Estimated by a model fitted to DFT

* P63/mmc Ti3Al(0001) on R-3m Bi2Se3(0001): ML-estimated r²SCAN+rVV10 (remark: this method failed a lab check: work of separation) work per unit area to separate the interface into two free surfaces 2.18 J/m2
* HfRu(110) [Pm-3m]/Rb2CaH4(001) [I4/mmm] stack: ML-estimated r²SCAN+rVV10 (remark: this method failed a lab check: work of separation) work per unit area to separate the interface into two free surfaces 0.82 J/m2
* Cd(10-10) [P63/mmc]/Sr3Sn2O7(100) [Cmcm] stack: ML-estimated r²SCAN+rVV10 (remark: this method failed a lab check: work of separation) work per unit area to separate the interface into two free surfaces 0.8 J/m2
* Fm-3m Co2MnSn(110) on C2/m Nb2Se(001): ML-estimated r²SCAN+rVV10 work per unit area to separate the interface into two free surfaces 1.87 J/m2
* P6/mmm ScB2(0001) on R-3 MgPdF6(01-12): ML-estimated r²SCAN+rVV10 (remark: this method failed a lab check: work of separation) work per unit area to separate the interface into two free surfaces 8.64 J/m2
* SrAg5(11-21) [P6/mmm]/GdTaO4(001) [P2/c] stack: ML-estimated r²SCAN+rVV10 (remark: this method failed a lab check: work of separation) work per unit area to separate the interface into two free surfaces 1.07 J/m2
* RbHoSe2(0001) [R-3m]/Rb2PbCl6(111) [Fm-3m] stack: ML-estimated r²SCAN+rVV10 work per unit area to separate the interface into two free surfaces 0.49 J/m2
* film of Cu(111) on LiTaO3(11−20): ML-estimated r²SCAN+rVV10 (remark: this method failed a lab check: a work of adhesion's change between two substrates) reversible work per unit area to separate the interface into two free surfaces 0.88 J/m2
* PrMg2(111) [Fd-3m]/Ru(10-10) [P63/mmc] stack: ML-estimated r²SCAN+rVV10 work per unit area to separate the interface into two free surfaces 3.88 J/m2
* Pm-3m SrTl(110) on Fm-3m TiN(100): ML-estimated r²SCAN+rVV10 work per unit area to separate the interface into two free surfaces 1.1 J/m2
* Fm-3m Cu(110) on F-43m CdSe(110): ML-estimated r²SCAN+rVV10 (remark: this method failed a lab check: work of separation) work per unit area to separate the interface into two free surfaces 1.5 J/m2
* Zr(0001) [P63/mmc]/TiAl(101) [P4/mmm] stack: ML-estimated r²SCAN+rVV10 work per unit area to separate the interface into two free surfaces 3.62 J/m2
* V3S(101) [I-42m]/InP(110) [F-43m] stack: ML-estimated r²SCAN+rVV10 (remark: this method failed a lab check: work of separation) work per unit area to separate the interface into two free surfaces 2.48 J/m2
* film of Al(001) on SnO2(110): ML-estimated r²SCAN+rVV10 (remark: this method failed a lab check: a work of adhesion's change between two substrates) reversible work per unit area to separate the interface into two free surfaces 2.02 J/m2
* LaSn3(100) [Pm-3m]/ScAuSn(100) [F-43m] stack: ML-estimated r²SCAN+rVV10 (remark: this method failed a lab check: work of separation) work per unit area to separate the interface into two free surfaces 2.06 J/m2
* Si2N2O(010) [Cmc21]/ZnSb2O6(100) [P42/mnm] stack: ML-estimated r²SCAN+rVV10 work per unit area to separate the interface into two free surfaces 3.33 J/m2
* Pt(100) [Fm-3m]/WB(001) [I41/amd] stack: ML-estimated r²SCAN+rVV10 work per unit area to separate the interface into two free surfaces 4.8 J/m2
* Ni(100) [Fm-3m]/KSmS2(10-14) [R-3m] stack: ML-estimated r²SCAN+rVV10 (remark: this method failed a lab check: work of separation) work per unit area to separate the interface into two free surfaces 1.59 J/m2
* P21/c MoO2(100) on P42/mnm ZnF2(101): ML-estimated r²SCAN+rVV10 (remark: this method failed a lab check: work of separation) work per unit area to separate the interface into two free surfaces 2.56 J/m2
* NiAl(110) on Mo-ended MoB2(0001) (rhombohedral MoB2 structure): ML-estimated r²SCAN+rVV10 (remark: this method has passed no lab check, and failed one on pairs that react) reversible work per unit area to separate the interface into two free surfaces 4.17 J/m2
* Fm-3m Co2FeAl(100) on I4/mcm Cr5B3(001): ML-estimated r²SCAN+rVV10 work per unit area to separate the interface into two free surfaces 5.88 J/m2
* Pt2Si(100) [I4/mmm]/SrAg5(0001) [P6/mmm] stack: ML-estimated r²SCAN+rVV10 work per unit area to separate the interface into two free surfaces 2.55 J/m2
* Ti6Ge5(011) [Ibam]/Pd2Si(10-10) [P-62m] stack: ML-estimated r²SCAN+rVV10 work per unit area to separate the interface into two free surfaces 3.46 J/m2
* GdVO4(110) [I41/amd]/Sr2Ge(100) [Pnma] stack: ML-estimated r²SCAN+rVV10 work per unit area to separate the interface into two free surfaces 1.1 J/m2
* Pt2Si(100) [I4/mmm]/Hf3AlN(021) [Cmcm] stack: ML-estimated r²SCAN+rVV10 work per unit area to separate the interface into two free surfaces 4.06 J/m2
* film of RuAl(110) on Zr-ended Zr2SnC(0001): ML-estimated r²SCAN+rVV10 (remark: this method has passed no lab check, and failed one on pairs that react) reversible work per unit area to separate the interface into two free surfaces 4.54 J/m2
* Mg(10-10) [P63/mmc]/LiCl(100) [Fm-3m] stack: ML-estimated r²SCAN+rVV10 (remark: this method failed a lab check: work of separation) work per unit area to separate the interface into two free surfaces 0.24 J/m2
* Nb5Te4(100) [I4/m]/Pb2O3(10-2) [P21/c] stack: ML-estimated r²SCAN+rVV10 (remark: this method failed a lab check: work of separation) work per unit area to separate the interface into two free surfaces 0.7 J/m2
* CaZn2P2(0001) [P-3m1]/MgAl2C2(0001) [P-3m1] stack: ML-estimated r²SCAN+rVV10 work per unit area to separate the interface into two free surfaces 1 J/m2
* HfZrO4(10-2) [P21] [ferroelectric hafnia (210)]/CuAlO2(11-20) [P63/mmc] stack: ML-estimated r²SCAN+rVV10 work per unit area to separate the interface into two free surfaces 2.02 J/m2
* TiTc(100) [Pm-3m]/Al(111) [Fm-3m] stack: ML-estimated r²SCAN+rVV10 work per unit area to separate the interface into two free surfaces 5.07 J/m2
* Li3PO4(110) [Pnma]/CaCO3(10-11) [R-3c] stack: ML-estimated r²SCAN+rVV10 work per unit area to separate the interface into two free surfaces 0.88 J/m2